Estimated by a model fitted to DFT

Task: estimate the ML-predicted r2SCAN+rVV10 result for the hexagonal WC (10-10)/hcp Os (0001) interface.
Answer: work of separation 5.41 J/m²

Q: What does ML-predicted r2SCAN+rVV10 give for Pm-3m HoHg(111) on P63/mmc Ti2InN(0001)?
A: The work of separation is 3.06 J/m².